Task: estimate the ML-r2SCAN+U result for Ba$_2$N$_2$Y in R$\bar{3}$m.
Answer: shear modulus G 11.1 GPa

Task: estimate the ML-r²SCAN result for a Nb$_6$C$_5$/Ge(110) Schottky junction.
Answer: interfacial energy per unit area (γ$_{int}$) 1.10 J/m2

Task: estimate the ML-r²SCAN result for Hf$_{19}$N$_{20}$ in P$\bar{1}$.
Answer: shear modulus G 172 GPa

Q: What does ML-r2SCAN with HSE06's shift give for a-Te-Nb-Sb (39 at.% Nb and 8 at.% Sb, balance Te) (remark: a learned potential made the glass; this method failed a lab check)?
A: The predicted E$_g$ (Tauc) is 1.49 eV.

Q: What does ML-r2SCANh give for Li2Sr6Ti16O39 in C2/m?
A: The ion-clamped dielectric constant is 4.28.

Q: What does ML-r2SCAN+rVV10 with HSE06 band edges give for F-43m BN(100) on Pm-3m SrZrO3(100), fit 4?
A: The barrier height for holes going from the film to the substrate is 1.37 eV.

Q: What does ML-r²SCAN give for Rb3InSi2O7 in P63/mmc?
A: The effective mass of electrons is 0.47 mₑ.

Task: estimate the ML-HSE result for substitutional Nb on the Zr site in BaN$_2$Zr in P4/nmm (remark: further charges may be stable).
Answer: transition level ε(+/0) measured from the VBM 2.08 eV

Task: estimate the ML-r²SCAN result for TiHg2 in R-3.
Answer: room-temperature resistivity 63 μΩ-cm

Task: estimate the ML-r²SCAN result for an isolated Co solute atom in fcc Ti.
Answer: dissolution energy from the elemental solute 0.28 eV

Q: What does ML-r2SCAN+D3 give for a-Se-Te-Ge (33 at.% Te and 22 at.% Ge, balance Se) (remark: a learned potential made the glass)?
A: The formation energy is -0.06 eV per atom.

Q: What does ML-r2SCAN+U give for As$_2$CaNi$_2$O$_8$ in R$\bar{3}$ (remark: without LO-TO splitting)?
A: The highest-frequency Γ mode without LO–TO splitting is 900 cm-1.

Q: What does ML-r2SCAN+rVV10 with HSE06 band edges give for a rhombohedral Bi$_2$Se$_3$(0001)/tetragonal Ba$_2$HfS$_4$(001) junction?
A: The barrier height for holes going from the film to the substrate is -0.37 eV.

Q: What does ML-r2SCAN with hybrid band edges give for an amorphous Ge$_{0.9}$Ti$_{0.1}$O$_{1.71}$N$_{0.19}$/4H-SiC gate stack (remark: a learned potential made the glass; this method failed a lab check)?
A: The ΔE$_c$ (barrier for electrons) is 0.08 eV.

Q: What does ML-r²SCAN give for a (001)-oriented surface of Ga$_3$RuZr$_2$ in Cm?
A: The work function is 4.12 eV.

Task: estimate the ML-r2SCAN+U+rVV10 result for LiCr5Si8O24 in P-1 (remark: without LO-TO splitting).
Answer: highest-frequency Γ mode without LO–TO splitting 1195 cm-1

Task: estimate the ML-r2SCAN+rVV10 result for MoO$_8$Pa$_2$Pb in P2$_1$/c (at T = 300 K).
Answer: lattice thermal conductivity κ$_l$ in the absence of isotopic disorder 2.57 W m-1 K-1

Task: estimate the ML-r2SCAN and r2SCAN+rVV10 result for FrHgRaSb in F$\bar{4}$3m.
Answer: static ε$_r$ 20.7

Task: estimate the ML-r²SCAN result for Mg6Ti2MnO12 in F-43m.
Answer: predicted VBM–CBM gap 2.73 eV

Task: estimate the ML-DD-RSH-CAM result for a F vacancy in Bi$_2$F$_6$O$_2$ in Cmce (remark: further charges may be stable).
Answer: transition level ε(+/0) measured from the VBM 4.71 eV

Task: estimate the ML-r2SCAN+rVV10 result for Sr6As4Pb2S3O8 in I4/mmm.
Answer: incompressibility 65 GPa

Q: What does ML-r2SCAN+rVV10 with HSE06 band edges give for monolayer MoSi2N4 on NbS2 (remark: this method failed a lab check)?
A: The Schottky barrier Φ$_n$ is 2.00 eV.

Q: What does ML-HSE give for LaScNi2 in Amm2?
A: The predicted VBM–CBM gap is 0.00 eV.

Task: estimate the ML-r2SCAN+rVV10 with HSE06 band edges result for the face-centered cubic Pb(100)/InSe(0001) (P6$_3$/mmc) interface (remark: this method failed a lab check).
Answer: Schottky barrier Φ$_n$ -0.34 eV